# Neural-network predictions for materials that may not exist (not calculations)

Compound, Space group, Case, Functional, Defect formation energy (no ionic relaxation) [eV]
Ta2Sn3Ge4S2, "Cm, monoclinic", "point defect V_Ge^{0}, Ge-rich", ML-r²SCAN, 1.78